Machine-learning estimates for possibly hypothetical materials (not simulated directly)

Within ML-HSE06 + SOC, In0.625Ga0.375As/In0.1875Al0.8125As on In0.5625Ga0.4375As(001) (remark: this method failed a lab check) is found to have a conduction-band edge of In₀.₁₈₇₅Al₀.₈₁₂₅As above that of In₀.₆₂₅Ga₀.₃₇₅As of 0.85 eV.
a Hg₀.₅₆₂₅Zn₀.₃₁₂₅Mg₀.₁₂₅Se/AlP₀.₂₅As₀.₇₅ heterostructure on Si₀.₅Ge₀.₅(001) was studied in ML-HSE06 + SOC (remark: this method failed a lab check), where its conduction-band edge of AlAs₀.₇₅P₀.₂₅ above that of Hg₀.₅₆₂₅Zn₀.₃₁₂₅Mg₀.₁₂₅Se equals 1.00 eV.
Within ML-HSE06 + SOC, an AlAs/Al₀.₀₆₂₅Ga₀.₉₃₇₅As₀.₇₅P₀.₂₅ heterostructure on GaAs(001) (remark: this method failed a lab check) is found to have a conduction-band edge of Al₀.₀₆₂₅Ga₀.₉₃₇₅As₀.₇₅P₀.₂₅ above that of AlAs of 0.08 eV.
Within ML-HSE06 + SOC, InP0.8125Sb0.1875/In0.5Al0.5P0.5Sb0.5 on InAs(110) (remark: this method failed a lab check) is found to have a conduction-band edge of In₀.₅Al₀.₅P₀.₅Sb₀.₅ above that of InP₀.₈₁₂₅Sb₀.₁₈₇₅ of 0.70 eV.